Q: What does ML-r²SCAN with HSE06 band edges give for a substitutional Sb impurity at the Se site in tetragonal LaBiCu2O2Se2 (P4mm) (remark: further charges may be stable)?
A: The ε(0/-) − Ev is 0.34 eV.

Q: What does ML-HSE06 give for a substitutional Li impurity at the Zn site in monoclinic Y8Be9Zn3N16 (P2_1/m) (remark: further charges may be stable)?
A: The ε(0/-) − Ev is 0.09 eV.

Task: estimate the ML-r²SCAN with HSE06 band edges result for a substitutional N impurity at the O site in tetragonal Ag2MgGeO4 (I-4) (remark: further charges may be stable).
Answer: ε(0/-) − Ev 1.91 eV

Q: What does ML-r²SCAN with HSE06 band edges give for a vacancy on the H sublattice in orthorhombic RbK2NaH4 (Cmcm) (remark: further charges may be stable)?
A: The ε(0/-) − Ev is 4.17 eV.

Q: What does ML-r²SCAN with HSE06 band edges give for a substitutional Nb impurity at the Th site in tetragonal BiTh2TaO8 (I-42m) (remark: further charges may be stable)?
A: The ε(0/-) − Ev is 3.77 eV.

Task: estimate the ML-r²SCAN with HSE06 band edges result for a substitutional Au impurity at the Sr site in monoclinic Sr2YSbO6 (P2_1/c) (remark: further charges may be stable).
Answer: ε(0/-) − Ev 2.50 eV

Q: What does ML-DD-RSH-CAM give for a vacancy on the P sublattice in monoclinic Cs2Li2P2Se6 (C2/m) (remark: further charges may be stable)?
A: The ε(0/-) − Ev is 2.26 eV.

Task: estimate the ML-DD-RSH-CAM result for a vacancy on the K sublattice in tetragonal K2TaSbO6 (P4/mmm) (remark: further charges may be stable).
Answer: ε(0/-) − Ev 1.25 eV